# Properties predicted by machine learning for real and hypothetical materials

| formula | space group | method | remark | result |
|---|---|---|---|---|
| Ba3GaS4F | Pnma | ML-r2SCAN+rVV10 shifted to the HSE06 gap | - | photon energy hν at the 1 per micron onset of direct absorption 4.29 eV |
| PrAs2B2 | Fddd | ML-r²SCAN | - | θ_D 365 K |
| SnGe(PO4)2 | C2/m | ML-r2SCAN with spin–orbit coupling | - | valence-band spin splitting Δ_v 0.00 meV |
| a-SnO2-In2O3-ZnO-Ga2O3 (molar ratio 43.1:18:37.1:1.8) | - | ML-r2SCAN with HSE06's shift | a learned potential made the glass; this method failed a lab check | refractive index at 633 nm 2.093 |
| strontium barium fluoride SrBaF4 | I4_1/amd | ML-HSE | - | predicted smallest direct gap 8.91 eV |
| Y12MgCu6 | Im-3 | ML-r²SCAN | - | reflectivity for light of wavelength 650 nm 57.0 % |
| K3TiVInBr9 | Amm2 | ML-r2SCAN+U+rVV10 | - | density-of-states mass m_d* for holes 2.62 m0 |
| gadolinium lanthanum oxide Gd3LaO6 | P4/mbm | ML-r2SCAN and HSE06 | - | electronic dipole polarizability 18.7 Å³ per formula unit |